| Crystal | Space group | Method | max. shear d coefficient [pC/N] |
|---|---|---|---|
| rhombohedral V3AsP6O24 | #146 | ML-r2SCAN meta-GGA | 9.1 |